# ML estimates

When a Zn₂Ag₅Ga₃(210) slab in C2/c, No. 15 is calculated with ML-r2SCAN, the electron work function is 4.36 eV.